| Compound | Symmetry | Case | Method | Remark | (-1/0) defect level above the top of the valence band [eV] |
|---|---|---|---|---|---|
| Ba2SnO4 | I4/mmm | K on Ba's site | ML-DD-RSH-CAM | further charges may be stable | 1.79 |
| cubic GeMg2 | Fm-3m, cubic | Fe replacing Mg (FeMg) | ML-DD-RSH-CAM | further charges may be stable | 0.49 |
| PKU-5 (Al4B6O15) | - | Mg on Al's site | ML-r²SCAN with HSE06 band edges | further charges may be stable | 1.91 |
| CdSiP2 | I-42d | Te on Si's site | ML-HSE | further charges may be stable | 2.03 |
| cubic Mg4SeTe3 | P-43m, cubic | antisite Te on the Mg sublattice (TeMg) | ML-r²SCAN+rVV10 with HSE06 band edges | further charges may be stable | 2.08 |
| monoclinic MgO4W | P2/c, monoclinic | Nb replacing W (NbW) | ML-DD-RSH-CAM | further charges may be stable | 2.07 |
| tetragonal Ag2GaInTe4 | I-4, tetragonal | Hf replacing In (HfIn) | ML-r²SCAN+rVV10 with HSE06 band edges | further charges may be stable | 1.30 |
| rhombohedral Cd4CeLiP7Sr4 | R3m, rhombohedral | Cd monovacancy (VCd) | ML-r²SCAN with HSE06 band edges | further charges may be stable | 0.15 |
| tetragonal Cd2SeTe | P-4m2, tetragonal | Li replacing Cd (LiCd) | ML-DD-RSH-CAM | further charges may be stable | 0.07 |
| gaspéite (CNiO3) | - | O monovacancy (VO) | ML-HSE | further charges may be stable | 4.66 |
| triclinic I4O12Sn | P-1, triclinic | N replacing O (NO) | ML-HSE | further charges may be stable | 1.81 |
| monoclinic CdCu2GeS2Se2 | C2, monoclinic | B replacing Ge (BGe) | ML-HSE | further charges may be stable | 0.05 |